Estimates, from a fitted model

ML-estimated formation energy [eV/atom]:
H2SBr4: -0.22
Cs2GeO12Sc3Y3: -3.37
Fe2.83O3.95Se0.05 [Fd-3m, no. 227]: -1.65
BiCo: 0.10
BaRu2: 0.17
CdGa6S10: -0.94
AgCOS: -0.41
PPt2: -0.44